{"formula": "tetragonal Mg3Zr4PbO13", "sg": "P-4", "xc": "ML-PBE0", "remark": "without LO-TO splitting", "highest phonon wavenumber at q = 0 (without LO–TO splitting) [cm⁻¹]": 696}
{"formula": "rhombohedral Bi2Te3", "sg": "R3m", "xc": "ML-r2SCAN+rVV10", "remark": "without LO-TO splitting", "highest phonon wavenumber at q = 0 (without LO–TO splitting) [cm⁻¹]": 149}
{"formula": "triclinic Mn(AsF6)2", "sg": "P-1", "xc": "ML-r2SCAN+U+rVV10", "remark": "without LO-TO splitting", "highest phonon wavenumber at q = 0 (without LO–TO splitting) [cm⁻¹]": 757}
{"formula": "RbDyP2O7", "sg": "P21/c", "xc": "ML-r²SCAN", "remark": "without LO-TO splitting", "highest phonon wavenumber at q = 0 (without LO–TO splitting) [cm⁻¹]": 1239}
{"formula": "monoclinic MgFeOTe", "sg": "P2_1/m", "xc": "ML-r²SCAN", "remark": "without LO-TO splitting", "highest phonon wavenumber at q = 0 (without LO–TO splitting) [cm⁻¹]": 537}
{"formula": "cubic Na2LaScSiSe6", "sg": "I23", "xc": "ML-r2SCAN+rVV10", "remark": "without LO-TO splitting", "highest phonon wavenumber at q = 0 (without LO–TO splitting) [cm⁻¹]": 419}
{"formula": "HgGa4As4S", "sg": "I-4", "xc": "ML-r²SCAN", "remark": "without LO-TO splitting", "highest phonon wavenumber at q = 0 (without LO–TO splitting) [cm⁻¹]": 313}
{"formula": "monoclinic TiNb2C2", "sg": "C2/m", "xc": "ML-r²SCAN", "remark": "without LO-TO splitting", "highest phonon wavenumber at q = 0 (without LO–TO splitting) [cm⁻¹]": 694}